# Neural-network predictions for known or invented materials

B6Fe21Sc2 (Fm-3m, #225) by ML-revTPSS => predicted energy gap 0.00 eV
RhSn2 contact to 6H-SiC (0001) by ML-r²SCAN with HSE06 band edges (remark: this method failed a lab check) => electron barrier height 1.23 eV
Be3Hg2Lu10S20 (I222, #23) by ML-r²SCAN => isotope-pure κph at T = 300 K, averaged over directions (BTE, r2SCAN) 1.37 W m⁻¹ K⁻¹
As2O10Ti2Zn (P2_1/c, #14), O vacancy defect, at the allowed chemical potentials that minimize its formation energy by ML-r²SCAN with HSE06 band edges (remark: further charges may be stable) => defect formation energy at mid-gap 0.66 eV
YGe contact to AlN (000-1) by ML-r²SCAN => γ_int 1.82 J m-2
phosphorus (Cmce, #64), dilute Al impurity by ML-r²SCAN+rVV10 => solution enthalpy referenced to the pure solute element 0.40 eV
GeNa2P2(130) surface (Ibam, #72) by ML-r²SCAN => surface energy γ 0.36 J m-2
Y7Si2Te2 (Imm2), neutral Si vacancy, Si-rich by ML-r²SCAN => formation energy E_f 2.92 eV